Compound, Symmetry, Method, Result
monoclinic NaTeO₂P, P2₁/m, ML-DFT (r2SCAN), distance to the next valence band 0.318 eV
SrAg6In4, P-6, ML-DFT (r2SCAN), reflectance (550 nm) 71.4 %